{"formula": "ScLiS2", "sg": "Pnma", "xc": "ML-DFT-HSE06", "electronic permittivity": 5.45}
{"formula": "Lu3Se3Sb4", "sg": "P63mc", "xc": "ML-DFT-HSE06", "predicted band gap [eV]": 0.00}
{"formula": "Li₆Mn₂Al₃Si₃", "sg": "R3m", "xc": "ML-DFT-r2SCAN", "plasma frequency [eV]": 2.45}
{"formula": "SrZr₄(AsO₄)₆", "sg": "R-3", "case": "Vac_Sr defect, under the most favorable growth conditions for the defect", "xc": "ML-r2SCAN with HSE06 band edges", "remark": "further charges may be stable", "formation energy with Fermi level in mid gap [eV]": 0.21}
{"formula": "Y₂FeIn", "sg": "P4/mmm", "case": "(101) surface plane", "xc": "ML-DFT-r2SCAN", "surface energy [J/m²]": 1.15}
{"formula": "AuGeNbO₅", "sg": "P2₁/c", "case": "Vac_O defect", "xc": "ML-DD-RSH-CAM", "remark": "further charges may be stable", "transition level above valence band (+1/0) [eV]": 1.88}
{"formula": "LaZr₂N₂", "sg": "Immm", "xc": "ML-DFT-r2SCAN", "energy of formation [eV per atom]": -1.46}
{"formula": "Nb₅N₆(0001) on ScPO₄(100)", "xc": "ML-r2SCAN+rVV10 with HSE06 band edges", "remark": "this method failed a lab check", "electron barrier [eV]": 1.43}